Estimates, from a fitted model

# ML-estimated bulk modulus B [gigapascals]; ML-estimated total thermal conductivity [W/m·K]; ML-estimated hardness H [GPa]; ML-estimated highest phonon frequency [cm⁻¹]; ML-estimated linear thermal expansion coefficient [10⁻⁶/K]
BaP: 37.3 1.8 2.78 370 14.1
gold trisulfide: 30.5 3.1 1.43 411 15.8
Nb0.49Cr0.51O2: 174 3.7 13.0 860 5.2
VCr2Si [Fm-3m]: 188 23 13.0 424 9.0
Sc0.05Mg0.95 [P6_3/mmc]: 38.0 59 1.05 295 23.0
P0.3Y0.7: 70 2.1 4.12 288 11.4
Sn3O [Cmcm]: 51 15 1.69 282 17.1
Ti0.5Ca0.5C0.91 [Fm-3m]: 119 15 10.6 947 10.3
Nb5Ga9O5: 144 12 5.1 472 11.1
Gd2(WO4)3: 73 2.3 4.56 952 7.0
La4Ga3AsO13: 142 2.3 7.0 804 9.9
Nb0.94Mo0.06: 178 36 1.66 230 7.4
V0.825Pt0.175: 212 23 6.7 309 8.2
SiB2O5 [P2_1/c]: 90 10 11.1 1418 9.8
SmGa2Pt2: 132 20 4.47 220 11.8
S2Sb: 29.3 2.0 1.21 427 15.8
Nb0.1Mo0.9Si: 218 17 12.6 458 7.9
PrNiSi2: 113 24 6.0 393 11.4
TaV3: 176 17 3.93 314 7.7
Li2Ti [P63/mmc]: 29.8 25 0.69 384 24.2
Ce5TlAl2SnSi: 59 1.0 3.64 298 12.6
Ag0.97Cd0.03: 102 320 1.27 173 19.2
V2Se4S12F: 15.0 1.4 1.29 593 23.2
FeTeClO3: 43.5 2.1 3.14 768 12.9
Dy2SCl2O11: 45.2 1.5 2.25 1250 23.4
Pd3Fe2(SiO4)3: 136 5.9 11.7 957 6.0
Na2BaMnV2O8: 71 1.9 3.81 916 15.3
HoSnAlO5: 161 3.8 9.5 844 7.2
WSeO6: 39.0 4.0 4.70 1069 14.1
As2LaMg2: 55 4.9 4.50 278 12.5
Al6Hg2CCl2O12: 85 2.1 4.88 1453 9.6
LaCe4P12: 73 2.1 5.4 406 11.3